# Predictions of a model fitted to DFT

crystal  theory  E<sub>c</sub> − E<sub>F</sub> at the interface [eV]
Ni(111) on a SrO(110) substrate  ML-r2SCAN+rVV10 with HSE06 band edges  1.85
Au(001) on a Sn-terminated CaSnO<sub>3</sub>(010) substrate  ML-r2SCAN+rVV10 with HSE06 band edges  1.85
Nb(110) on ScPO4(100) (zircon structure)  ML-r2SCAN+rVV10 with HSE06 band edges  1.81
Cu(111) on SnO2-ended BaSnO3(001) (cubic perovskite structure)  ML-r2SCAN+rVV10 with HSE06 band edges  0.03